Crystal; Symmetry; Case; Theory; Remark; Result
cubic BaMoO3(111) on a bcc W(110) substrate, lattice match 2; -; -; ML-r²SCAN+rVV10; this method failed a lab check; work of separation 3.36 J/m²
BaIr4Br3; R-3m; -; ML-DFT (r2SCAN); -; phonon-limited resistivity at 300 K 98 μΩ cm
orthorhombic CaLuSi2; Pmmn; -; ML-DFT (r2SCAN); -; predicted band gap 0.00 eV
Rh(001)/YVO4(110) (zircon structure) interface; -; -; ML-r²SCAN+rVV10 with HSE06 band edges; -; electron barrier 0.69 eV
monoclinic SrPt3O6; C2/m; -; ML-DFT (r2SCAN); -; bulk modulus 97 GPa
orthorhombic LaPtZn2Ga; Imm2; (100) surface; ML-DFT (r2SCAN); -; surface energy 1.13 J/m2
orthorhombic CeCoSi; Pnma; -; ML-DFT (r2SCAN); -; plasma frequency 1.54 eV
Al3Sn; Cmcm; (010) surface; ML-DFT (r2SCAN); -; adsorption energy of NH3 by r2SCAN -0.61 eV
Al0.0625Ga0.9375As0.1875Sb0.8125/In0.125Ga0.875As interface (substrate: GaSb(001)); -; -; ML-HSE06 + SOC; this method failed a lab check; hole barrier from the first layer into the second 0.19 eV
cubic magnesium indium sulfide; Fd-3m; substitutional Cr on the Mg site (CrMg); ML-r²SCAN with HSE06 band edges; further charges may be stable; transition level above valence band (0/-1) 2.52 eV
Pt3Ga–GaN(0001) interface; -; -; ML-r²SCAN with HSE06 band edges; this method failed a lab check; electron barrier 1.57 eV
triclinic Li7Nb12O24; P-1; (001) surface; ML-DFT (r2SCAN); -; work function 3.33 eV